Surrogate-model predictions

crystal & symmetry & system & functional & remark & result \\
\hline
diamond cubic Si & Fd-3m & interstitial Cr next to interstitial O & ML-estimated HSE06 & - & binding energy (positive if they attract) (Fermi level at mid-gap) 0.53 eV \\
HfZrO4 (HZO) & Pc & interstitial Be atom adjacent to a Ti atom occupying a Hf lattice site, ordered alloy & ML-estimated HSE06 & shallow levels aren't counted & transition level above valence band (-1/-2) 5.04 eV \\
rutile SnO2 & P42/mnm & Sb on Sn's site next to Sc on Sn's site & estimated HSE06 & - & binding energy (positive if they attract) (Sb_Sn(+1) + Sc_Sn(-1) → Sb_Sn–Sc_Sn(0)) 0.56 eV \\
4H-silicon carbide & - & interstitial F atom adjacent to a missing C atom & ML-HSE06 & - & binding energy (positive if they attract) (v_C(0) + F_i(-1) → v_C–F_i(-1)) 1.97 eV \\